crystal & space group & case & method & remark & formation energy E_f of the defect with charge +2 for a Fermi level at the top of the valence band [eV] \\
\hline
Rh2O3(II)-type In2O3 & - & promethium atom occupying an indium lattice site, at the defect's most favorable μ limit & ML-r2SCAN with HSE06 band edges & further charges may be stable & 0.28 \\
pyrochlore O7Y2Zr2 & - & interstitial oxygen, at the defect's most favorable μ limit & ML-r2SCAN with HSE06 band edges & further charges may be stable & 1.58 \\
CaO3Si & #2 & interstitial silicon, at the defect's most favorable μ limit & ML-r2SCAN with HSE06 band edges & further charges may be stable & -3.56 \\
MgO3Sn & #62 & interstitial oxygen, at the defect's most favorable μ limit & ML-r2SCAN with HSE06 band edges & further charges may be stable & 1.58 \\
LaNp3Se6 & #11 & lanthanum on the neptunium site, at the defect's most favorable μ limit & ML-r2SCAN+rVV10 with HSE06 band edges & further charges may be stable & 0.33 \\
Al3GaN4 & #215 & promethium atom occupying a gallium lattice site, at the defect's most favorable μ limit & ML-r2SCAN with HSE06 band edges & further charges may be stable & 2.80 \\
Al2O4Sr & #173 & cobalt atom occupying an aluminum lattice site, at the defect's most favorable μ limit & ML-r2SCAN with HSE06 band edges & further charges may be stable & -0.94 \\
YPdSb & F-43m & Sb vacancy, in the growth that favours it most & ML-r2SCAN with HSE06 band edges & further charges may be stable & 3.08 \\
rocksalt BeS & - & interstitial sulfur, at the defect's most favorable μ limit & ML-r2SCAN with HSE06 band edges & further charges may be stable & 2.48 \\
STeZn2 & #156 & vacant zinc site, at the defect's most favorable μ limit & ML-r2SCAN with HSE06 band edges & further charges may be stable & 2.58 \\
BaZn(GdO3)Cl & P-6 & Zn vacancy, in the growth that favours it most & ML-r2SCAN with HSE06 band edges & further charges may be stable & 1.69 \\
LaTaO4 & C2/c & O vacancy, in the growth that favours it most & ML-r2SCAN with HSE06 band edges & further charges may be stable & -6.01 \\
GaIn7P8 & #216 & vacant phosphorus site, at the defect's most favorable μ limit & ML-r2SCAN+rVV10 with HSE06 band edges & further charges may be stable & 1.26 \\
MoO7TeZn2 & #4 & nitrogen atom occupying an oxygen lattice site, at the defect's most favorable μ limit & ML-r2SCAN with HSE06 band edges & further charges may be stable & 1.26 \\
Hf7O16Ti & #1 & aluminum atom occupying a titanium lattice site, at the defect's most favorable μ limit & ML-r2SCAN with HSE06 band edges & further charges may be stable & 0.75 \\
ScAsO4 & I41/amd & N on O's site, in the growth that favours it most & ML-r2SCAN with HSE06 band edges & further charges may be stable & 0.41 \\
O2Ti & #61 & manganese atom occupying a titanium lattice site, at the defect's most favorable μ limit & ML-r2SCAN with HSE06 band edges & further charges may be stable & -1.58 \\
CdP2Si chalcopyrite & - & cadmium on the phosphorus site, at the defect's most favorable μ limit & ML-r2SCAN with HSE06 band edges & further charges may be stable & 1.10 \\
IrSbTe & #198 & interstitial iridium, at the defect's most favorable μ limit & ML-r2SCAN+rVV10 with HSE06 band edges & further charges may be stable & 2.59 \\
BaGa4O7 & #31 & holmium atom occupying a gallium lattice site, at the defect's most favorable μ limit & ML-r2SCAN with HSE06 band edges & further charges may be stable & 0.18 \\
As2SnZn & #122 & vacant tin site, at the defect's most favorable μ limit & ML-r2SCAN with HSE06 band edges & further charges may be stable & 1.92 \\
AlLiN2Sr & #14 & nitrogen on the aluminum site, at the defect's most favorable μ limit & ML-r2SCAN with HSE06 band edges & further charges may be stable & 3.34 \\
Bi2Mo2O9 & #60 & bismuth on the molybdenum site, at the defect's most favorable μ limit & ML-r2SCAN with HSE06 band edges & further charges may be stable & 2.52 \\
chalcopyrite MgSb2Sn & - & vacant tin site, at the defect's most favorable μ limit & ML-r2SCAN+rVV10 with HSE06 band edges & further charges may be stable & 1.79 \\
Cd2MgTe3 & #36 & tellurium on the cadmium site, at the defect's most favorable μ limit & ML-r2SCAN+rVV10 with HSE06 band edges & further charges may be stable & 0.72 \\
BaAl2(P2O7)2 & P-1 & C on O's site, in the growth that favours it most & ML-r2SCAN with HSE06 band edges & further charges may be stable & 0.08 \\
MgZrO3 & Pm-3m & interstitial Mg, in the growth that favours it most & ML-r2SCAN with HSE06 band edges & further charges may be stable & -4.59 \\
O6WY2 & #19 & nitrogen atom occupying an oxygen lattice site, at the defect's most favorable μ limit & ML-r2SCAN with HSE06 band edges & further charges may be stable & -1.38 \\
CaTiGeO5 & C2/c & Al on Ge's site, in the growth that favours it most & ML-r2SCAN with HSE06 band edges & further charges may be stable & -0.11 \\
Al2S3 & #12 & interstitial sulfur, at the defect's most favorable μ limit & ML-r2SCAN with HSE06 band edges & further charges may be stable & 0.43 \\
Bi6ZnO7(PO4)2 & C2 & V on Zn's site, in the growth that favours it most & ML-r2SCAN with HSE06 band edges & further charges may be stable & -4.56 \\
Rh2O3(II)-type Ga2O3 & - & nitrogen atom occupying an oxygen lattice site, at the defect's most favorable μ limit & ML-r2SCAN with HSE06 band edges & further charges may be stable & 0.09 \\